These calculated values have been blurred a little, so none is exact

formula	space group	case	method	remark	result
zinc-blende SiGe	F-43m	C_Si-P_Ge pair, an ordered alloy	approximate HSE06	C_Si–P_Ge(+1) can rearrange into a lower defect; C_Si(0) can rearrange into a lower defect	binding energy of the pair in charge state +1 -0.58 eV
m-HfO2	-	titanium replacing a hafnium atom beside a scandium atom occupying a hafnium site	approximate HSE06	-	E_C − ε(0/-1) 5.1 eV
Hf0.5Zr0.5O2 in hafnia's polar orthorhombic form, with Hf and Zr in alternate (001) planes	-	V_O-V_O complex	approximate HSE06	-	complex binding energy for total charge 0 -0.33 eV
3C-SiC	-	interstitial Br atom [+1]	approximate HSE06	r2SCAN's barrier changed by -0.31 eV from the smaller supercell to the larger, so it may not be converged in the cell's size; In r2SCAN a form with the displaced host atom further from the guest, or the host further rearranged, lies up to 0.4 eV below the lowest compact form	migration barrier (in all three dimensions) 1.34 eV
β-Ga2O3	-	vacant O site with Mg at a site normally held by Ga as its nearest neighbour	approximate HSE06	-	defect-pair binding energy for Mg_Ga(-1) + v_O(0) → Mg_Ga–v_O(-1) -0.09 eV
silicon	-	V_Si-O_i complex	approximate HSE06	-	binding energy for E_F pinned at the valence band's top 2.15 eV